formula; symmetry; case; functional; ionization energy [eV]
monoclinic F8 Ni2 Sr1; C2; (2 0 1̄) slab, from the bulk band edges; ML-DFT-HSE06; 10.49
trigonal Al2 Mg1 P6 S28 Sr9; P3̄m1; (101̄1) slab, from the bulk band edges; ML-r2SCAN+rVV10; 5.63
trigonal Ba3 P2 Se8; P3̄m1; (0001) slab, from the bulk band edges; ML-DFT-HSE06; 4.42
CsAgIn2Te4; P1; (010) surface, from the bulk band edges; ML-r2SCAN+rVV10; 4.68
monoclinic Ba1 Cu4 O9; P2/c; (1 0 0) slab, from the bulk band edges; ML-r2SCAN+U; 5.66
triclinic O7 Pd1 Se2; P1̄; (3 1 0) slab, from the bulk band edges; ML-DFT-r2SCAN; 7.75
Cl6O2Se3S; C2/m; (100) surface, from the bulk band edges; ML-DFT-HSE06; 7.25
rhombohedral Be2 Ge1 Te3; R3m; (112̄0) slab, from the bulk band edges; ML-DFT-HSE06; 5.02